Surrogate-model predictions for materials that may not exist:

compound & space group & method & formation energy [eV atom⁻¹] \\
\hline
GdRh3 & Pm-3m & ML-r2SCAN meta-GGA & -0.50 \\